Surrogate-model predictions (not calculations).

an ML model of a dielectric-dependent hybrid + SOC run on PbZrO3/BaZr0.5Sn0.5O3 on LaGaO3(001) (remark: this method failed a lab check) finished: CBO (BaZr₀.₅Sn₀.₅O₃ − PbZrO₃) = 2.08 eV
an ML model of a dielectric-dependent hybrid + SOC run on Pb₀.₅Sr₀.₅GeO₃/lanthanum aluminate interface on NdGaO₃(001) (remark: this method failed a lab check) finished: CBO (LaAlO₃ − Sr₀.₅Pb₀.₅GeO₃) = 3.42 eV
an ML model of a dielectric-dependent hybrid + SOC run on β-Al₀.₅In₀.₂₅Ga₁.₂₅O₃/β-Ga₀.₇₅Al₁.₂₅O₃ interface on β-Al₀.₅Ga₁.₅O₃(−201) (remark: this method failed a lab check) finished: CBO (β-Al₁.₂₅Ga₀.₇₅O₃ − β-Al₀.₅In₀.₂₅Ga₁.₂₅O₃) = 0.80 eV
an ML model of a dielectric-dependent hybrid + SOC run on KNbO3/NaTa0.25Nb0.75O3 on K0.5Na0.5NbO3(001) (remark: this method failed a lab check) finished: CBO (NaTa₀.₂₅Nb₀.₇₅O₃ − KNbO₃) = 0.39 eV
an ML model of a dielectric-dependent hybrid + SOC run on strontium stannate/SrTi₀.₅Sn₀.₅O₃ interface on LaAl₀.₇₅Y₀.₂₅O₃(001) (remark: this method failed a lab check) finished: CBO (SrSn₀.₅Ti₀.₅O₃ − SrSnO₃) = 0.93 eV
an ML model of a dielectric-dependent hybrid + SOC run on β-In₀.₅Al₁.₅O₃/β-Al₁.₂₅In₀.₅Ga₀.₂₅O₃ interface on β-Al₀.₅In₀.₂₅Ga₁.₂₅O₃(010) (remark: this method failed a lab check) finished: CBO (β-Al₁.₂₅In₀.₅Ga₀.₂₅O₃ − β-Al₁.₅In₀.₅O₃) = -0.41 eV
an ML model of a dielectric-dependent hybrid + SOC run on β-AlGaO3/β-Al0.25In0.5Ga1.25O3 on β-Al0.25Ga1.75O3(010) (remark: this method failed a lab check) finished: CBO (β-Al₀.₂₅In₀.₅Ga₁.₂₅O₃ − β-AlGaO₃) = -1.45 eV
an ML model of a dielectric-dependent hybrid + SOC run on lead zirconate/potassium niobate interface on SrSnO₃(001) (remark: this method failed a lab check) finished: CBO (KNbO₃ − PbZrO₃) = -1.28 eV
an ML model of a dielectric-dependent hybrid + SOC run on barium zirconate/Pb₀.₅Ba₀.₅TiO₃ interface on BaZrO₃(001) (remark: this method failed a lab check) finished: CBO (Ba₀.₅Pb₀.₅TiO₃ − BaZrO₃) = -1.75 eV
an ML model of a dielectric-dependent hybrid + SOC run on β-AlGaO₃/β-Al₀.₅In₀.₂₅Ga₁.₂₅O₃ interface on β-Al₀.₂₅Ga₁.₇₅O₃(−201) (remark: this method failed a lab check) finished: CBO (β-Al₀.₅In₀.₂₅Ga₁.₂₅O₃ − β-AlGaO₃) = -0.59 eV
an ML model of a dielectric-dependent hybrid + SOC run on AgNbO3/Sr0.5Ca0.5HfO3 on SrTiO3(001) (remark: this method failed a lab check) finished: CBO (Sr₀.₅Ca₀.₅HfO₃ − AgNbO₃) = 3.05 eV
an ML model of a dielectric-dependent hybrid + SOC run on Ca₀.₅Pb₀.₅Zr₀.₅Ge₀.₅O₃/sodium antimonate interface on CaHf₀.₂₅Sn₀.₇₅O₃(001) (remark: this method failed a lab check) finished: CBO (NaSbO₃ − Ca₀.₅Pb₀.₅Zr₀.₅Ge₀.₅O₃) = -2.96 eV